Surrogate-model predictions

diamond, interstitial H next to interstitial N; ML-estimated HSE06; Fermi-level-dependent binding energy at the conduction band's bottom: 0.93 eV
HfZrO4 (space group Pc), B on Zr's site next to Lu on Zr's site, an ordered alloy; surrogate HSE06; binding energy of the pair in charge state -4: -0.2 eV
β-Ga2O3, first-neighbour pair formed by Sc at a site normally held by Ga and one Mo atom in place of a host Ga atom; ML-predicted HSE06; defect-pair binding energy for Mo_Ga(+1) + Sc_Ga(0) → Mo_Ga–Sc_Ga(+1): 0.04 eV
CuAu-I ordered InGaAs2 (space group P-4m2), Na at a Ga site next to Ta at a Ga site, an ordered alloy; ML-predicted HSE06; neutral complex dissociation energy: 1.86 eV
zinc-blende SiGe (space group F-43m), substitutional O on the Ge site with substitutional Ga on the Ge site as its nearest neighbour, an ordered alloy; ML-predicted HSE06; binding energy with pair and constituents neutral: 0.99 eV
tetragonal SrTiO3, nearest-neighbour pair of As on the Sr sublattice and one Mo atom in place of a host Ti atom; surrogate HSE06; energy released by the reaction As_Sr(-1) + Mo_Ti(0) → As_Sr–Mo_Ti(-1): 0.4 eV
α-Al2O3, substitutional As on the Al site and Ta at a site normally held by Al on neighbouring sites; ML-estimated HSE06; energy lowering upon pairing, As_Al(-2) + Ta_Al(-1) → As_Al–Ta_Al(-3): 1.2 eV
alpha-SnO (space group P4/nmm), Ga-on-Sn substitution next to the Cu_i defect; surrogate HSE06; binding energy with pair and constituents neutral: 0.89 eV
wurtzite AlN, La on Al's site next to Sb on Al's site; ML-predicted HSE06; binding energy (attraction positive) for La_Al(0) + Sb_Al(0) → La_Al–Sb_Al(0): 0.29 eV
quartz (SiO2) (space group P3221), Cu interstitial adjacent to a single Fe atom replacing Si; estimated HSE06; binding energy (positive if they attract) (Fermi level at the valence band's top): -0.32 eV
silicon, Sb_Si-Cu_i complex; estimated HSE06; pair binding energy for a Fermi level at the valence band's top: -0.4 eV
zinc-blende GaP, vacancy of Ga next to interstitial Be; estimated HSE06; binding energy (positive if they attract) (v_Ga(-2) + Be_i(+2) → v_Ga–Be_i(0)): 3.18 eV
4H-SiC, 1NN complex of a single Cl atom replacing Si with the C vacancy; ML-predicted HSE06; binding energy (positive if they attract) (between neutral defects): 3.89 eV
InGaZnO4 (space group P2/m), Be on In's site next to Ga on Zn's site, an ordered alloy; ML-estimated HSE06; energy gain upon Be_In(-1) + Ga_Zn(+1) → Be_In–Ga_Zn(0): 0.45 eV
hexagonal La2O3, F replacing an O atom paired with Se substituting for O; ML-predicted HSE06; binding energy of the complex formed via F_O(+1) + Se_O(0) → F_O–Se_O(+1): 0.22 eV
cubic Sc2O3 (space group Ia-3), one Te atom in place of a host O atom directly beside Cu substituting for Sc; ML-predicted HSE06; complex binding energy, Cu_Sc(-1) + Te_O(0) → Cu_Sc–Te_O(-1): 1.79 eV